Estimates, from a fitted model

Columns: ML-estimated bulk modulus [GPa]; ML-estimated θ_D [K]
RuSi0.4Ge0.6: 191 420
FeSCl (space group Pmmn, No. 59): 26.3 250
BiYTeO6: 132 380
ReGaLi2O6: 113 470
Lu6Sr0.99Cr0.01Sb2: 54 190
Fe2Sb12Pd3Ru2Pb: 101 240
Te3O8: 55 360
La4B3O10: 121 430
Si1.8Gd0.2 (space group P6_3/mmc, No. 194): 97 470
MnFe2Ba2Se2O2: 63 240
CuLi: 46.6 280
Sc6O5: 160 630
KNd0.9Dy0.1S2: 43.8 280
Ti4Sm2O11: 157 520
As2H: 15.6 210
Ce2As (space group I4/mmm, No. 139): 57 230
LiBr0.15Cl0.85: 32.8 370
Nb2MgPb3S9 (space group Pm-3m, No. 221): 48.5 230
InH10O2Br: 10.4 210
RbF0.95Cl0.05: 27.3 220
TiIO: 34.8 220
Rb2PtBr6: 13.9 120
MoNiH2O5 (space group C2/c, No. 15): 62 390
Sr2MgF6: 72 400